Predictions of a model fitted to DFT for possibly hypothetical materials (not simulated directly).

| crystal | symmetry | theory | imaginary part of the interband dielectric function at 0.5 eV |
|---|---|---|---|
| PdMg2AgSn | I4mm, #107 | ML-r2SCAN | 42 |
| Au4ZnSi2 | P4/mmm, #123 | ML-r2SCAN | 52 |
| Sr3ScTi2Al6 | P3m1 | ML-r2SCAN | 44 |
| La3Pd4As4 | C2/m, #12 | ML-r2SCAN | 31 |
| DyZrGe | P4/nmm, #129 | ML-r2SCAN | 29 |
| Hf6ScMnIr4Pt4 | Pm | ML-r2SCAN | 55 |
| Mg3ScV2Au2 | P4_2/nmc, #137 | ML-r2SCAN | 52 |
| MnFe7Pt24 | P3m1, #156 | ML-r2SCAN | 102 |
| LaMn4Al8 | Cmmm, #65 | ML-r2SCAN | 66 |
| Rh5Al2As | Pbam | ML-r2SCAN | 58 |
| AlPd2 | P6/mmm, #191 | ML-r2SCAN | 19 |
| HfSc3Cu6Au2 | P6/mmm, #191 | ML-r2SCAN | 94 |